These calculated values have been blurred a little, so none is exact

TiC (Fm-3m), Ru migration by the vacancy mechanism, rock-salt, on Ti's site, paired with a vacancy of Ti
functional: approximate r2SCAN
remark: The search reached its limit of time before it had tried every likely hop, so a lower path is likelier than usual; The C atoms round a vacancy of Ti can bond to each other in many ways, of which a search meets only some
migration barrier for 3D diffusion: 5.14 eV

2H-AlN, Mg_Al-S_N pair
functional: approximate HSE06
(0/+) donor level above the valence band: 1.03 eV

TiSi2 (Fddd), As migration by the vacancy mechanism, C54, on Si's site, paired with a vacancy of Si
functional: approximate r2SCAN
[3 -1 0] migration barrier: 1 eV

wurtzite GaN, Be_Ga-Mg_Ga pair
functional: approximate HSE06
association energy (Be_Ga[-] + Mg_Ga[-] ⇌ (Be_Ga-Mg_Ga)[2-], > 0 is attractive): -0.24 eV

ZrSiO4 (I41/amd), vacancy of O next to interstitial H
functional: approximate HSE06
remark: the atom fills the vacancy
(+/3+) transition level below the conduction band: 4.41 eV

beta-Ga2O3 (C2/m), Ca_Ga-Zr_Ga pair
functional: approximate HSE06
association energy (Ca_Ga[-] + Zr_Ga[+] ⇌ (Ca_Ga-Zr_Ga)[0], > 0 is attractive): 0.43 eV

corundum (Al2O3), La_Al-Y_Al pair
functional: approximate HSE06
remark: some electrons of La_Al–Y_Al(-2) may be the host's own
(2-/-) double acceptor level below the conduction band: 0.12 eV

beta-Si3N4 (P63/m), P on Si's site next to interstitial H
functional: approximate HSE06
(0/2+) transition level below the conduction band: 2.64 eV

HfO2 (Pca2_1), Si diffusing interstitially, polar orthorhombic, q = 0
functional: approximate r2SCAN
[0 0 1] migration barrier: 1.53 eV

MgO (Fm-3m), Li_Mg-Sc_Mg pair
functional: approximate HSE06
(0/+) donor level above the valence band: -0.43 eV

HfZrO4 (Pc), Y on Zr's site next to Y on Zr's site, an ordered alloy
functional: approximate HSE06
association energy (Y_Zr[-] + Y_Zr[-] ⇌ (Y_Zr-Y_Zr)[2-], > 0 is attractive): -0.09 eV

hexagonal La2O3, N_O-Vac_O pair
functional: approximate HSE06
remark: N_O–v_O(+6) has rearranged away from the named sites; N_O–v_O(+6) may not be converged; N_O(+4) may not be converged; a level of N_O–v_O may be missing
association energy (N_O[4+] + Vac_O[2+] ⇌ (N_O-Vac_O)[6+], > 0 is attractive): -0.47 eV

bixbyite In2O3, Al_In-Al_In pair
functional: approximate HSE06
association energy (neutral pair from neutral constituents, > 0 is attractive): -0.53 eV

h-BN, N_B-O_N pair
functional: approximate HSE06
association energy (N_B[0] + O_N[0] ⇌ (N_B-O_N)[0], > 0 is attractive): 3.77 eV

cubic Y2O3 (Ia-3), Ge on Y's site next to a vacancy of O
functional: approximate HSE06
association energy (Ge_Y[+] + Vac_O[0] ⇌ (Ge_Y-Vac_O)[+], > 0 is attractive): 2.38 eV

anatase TiO2 (I4_1/amd), Mg_Ti-Mg_Ti pair
functional: approximate HSE06
remark: the host may rearrange around Mg_Ti–Mg_Ti(0)
association energy (Mg_Ti[0] + Mg_Ti[0] ⇌ (Mg_Ti-Mg_Ti)[0], > 0 is attractive): 0.56 eV

Ge-I, N_Ge-Vac_Ge pair
functional: approximate HSE06
(-/0) acceptor level above the valence band: -0.17 eV

InGaZnO4 (P2/m), H diffusing interstitially, ordered crystalline, q = +1
functional: approximate r2SCAN
[0 1 0] migration barrier: 0.24 eV

2H-WSe2, Mo_W-N_Se pair
functional: approximate HSE06
association energy (neutral pair from neutral constituents, > 0 is attractive): -0.33 eV

Sc2O3 (Ia-3), P diffusing interstitially, bixbyite, q = -1
functional: approximate HSE06
migration barrier for 3D diffusion: 0.79 eV

4H-SiC (P63mc), P on C's site next to vanadium (V, which isn't a vacancy) on Si's site
functional: approximate HSE06
remark: at or just beyond a band edge in HSE06
(-/0) acceptor level above the valence band: 2.72 eV

AlAs (F-43m), Vac_As-mediated N_As diffusion, zinc-blende, q = -1
functional: approximate r2SCAN
migration barrier for 3D diffusion: 2.5 eV

diamond cubic Si (Fd-3m), Zn on Si's site next to interstitial F
functional: approximate HSE06
association energy (neutral pair from neutral constituents, > 0 is attractive): 2.58 eV

zincblende GaAs, B_Ga-Be_Ga pair
functional: approximate HSE06
association energy (neutral pair from neutral constituents, > 0 is attractive): -0.19 eV